A machine-learned model estimated all of the following values to approximate the stated functional; they are not calculations or measurements. Some random noise has been added.

The relaxed separation work (lower of the values for leaving the impurity on the film or on the substrate) obtained with ML-r2SCAN+rVV10 for the Co(0001)/PdCoO2(01-12) (delafossite structure) interface with 4.4e14 C atoms per square centimetre (remark: this method has passed no lab check, and failed one on pairs that react) is 2.0 J/m2.
With ML-HSE06, the neutral-state binding energy for a defect pair in ZnTe (F-43m) with N on the Te sublattice next to an extra C atom between lattice sites is 3.9 eV.
Our ML-r2SCAN+rVV10 estimate of the relaxed separation work (lower of the values for leaving the impurity on the film or on the substrate) for the interface between In(101) and Al-ended aluminium diboride-type AlB2(0001) containing Cl at 1.29 monolayer coverage (remark: this method has passed no lab check, and failed one on pairs that react) is 0.24 J/m².
In the ML-HSE06 description of substitutional vanadium on the Si site adjacent to the F interstitial in Si (Fd-3m), the binding energy (drop in energy from two distant neutral defects to one neutral pair) is 2.0 eV.
ML-r2SCAN interface segregation energy (lowest-energy interface site minus semiconductor bulk site) for one Nb atom in an interstitial position at the SiGe(110) face beneath a layer of Gd3Si5 (remark: an idealized interface): about -2.0 eV.
ML-r2SCAN puts the relaxed film-substrate work of separation for the Bi(0001)/N-ended TaN(10-12) (tungsten carbide structure) interface after the addition of a sheet density of 1.3e15 S atoms per cm² (remark: not checked against measurements) at about 0.1 J/m2.
For the interface segregation energy (referenced to the dopant inside the semiconductor, negative if the best interface site attracts it) of a substitutional Te atom sitting between the EuSi2 film and the Si(110) surface (remark: an idealized interface), ML-r2SCAN yields -2.64 eV.
Question: For a defect pair in SiGe (F-43m) with the P-on-Ge substitution next to B at an interstitial site, what is the pair dissociation energy (energy needed to split the neutral pair into isolated neutral defects) in ML-HSE06? Answer: 1.7 eV.
Applied to a defect pair in TiO2 (P42/mnm) with interstitial Zn next to Sc at an interstitial site, ML-HSE06 gives the defect-pair binding energy (all species neutral, positive for attraction) as -0.69 eV.
